{"compound": "Pb3Y2Sn3S12", "space_group": "#26", "system": "(102)-oriented surface", "method": "ML-DFT-r2SCAN", "ionisation energy [eV]": 5.6}
{"compound": "interface of β-AlxIn1−xGaO3 (x = 0.5) with β-Al0.5In0.25Ga1.25O3 (substrate: β-Ga2O3(−201))", "method": "an ML model of a dielectric-dependent hybrid + spin-orbit coupling", "remark": "this method failed a lab check", "ΔE_c (β-Al0.5In0.25Ga1.25O3 relative to β-Al0.5In0.5GaO3) [eV]": 0.2}
{"compound": "P4/nmm LaOF(001) on F-43m ZnTe(111)B", "method": "ML-r2SCAN+rVV10 with HSE06 band edges", "ΔE_v (LaOF relative to ZnTe) [eV]": -2.1}
{"compound": "SrSiN2", "space_group": "#14", "system": "point defect Mg_Si", "method": "ML-DFT-HSE06", "remark": "further charges may be stable", "(0/−) thermodynamic transition level above the valence band edge [eV]": 0.6}
{"compound": "Cu3Au (111)/scheelite-type HfGeO4 (112)", "method": "ML-r2SCAN+rVV10", "remark": "this method failed a lab check", "interface separation energy [J/m²]": 1.5}
{"compound": "Rh (111)/A-type sesquioxide-type La2O3 (0001)", "method": "ML-r2SCAN+rVV10", "remark": "this method failed a lab check", "interface separation energy [J/m²]": 1.4}
{"compound": "non-crystalline Ge19.3Y12.6Ba5.2O62.8", "method": "ML-r2SCAN with HSE06's shift", "remark": "a learned potential made the glass; this method failed a lab check", "predicted Tauc gap energy E_T [eV]": 4.9}
{"compound": "GaSiP", "space_group": "P3m1", "method": "ML-r2SCAN+rVV10", "lattice contribution to the thermal conductivity at 300 K (directional average, single isotope per element, r2SCAN + BTE) [W m⁻¹ K⁻¹]": 71}